Machine-learning estimates for known or invented materials:

1. amorphous Al<sub>2</sub>O<sub>3</sub> covered by Sb<sub>3</sub>Ti, with 7 interfacial O atoms per nm²: ML-r2SCAN (remark: a learned potential made the glass; this method failed a lab check) eWF 5.11 eV
2. Co<sub>2</sub>Si (101)/CaGeN<sub>2</sub> (001): ML-r²SCAN+rVV10 with HSE06 band edges (remark: this method failed a lab check) electron Schottky barrier 2.32 eV
3. Rb<sub>2</sub>OsBr<sub>2</sub>Cl<sub>4</sub> in I4/mmm: ML-HSE06 predicted E<sub>gap</sub> 1.54 eV
4. Co22Ni2Ir29Pd7 in I4mm: ML-r2SCAN predicted E<sub>gap</sub> 0.00 eV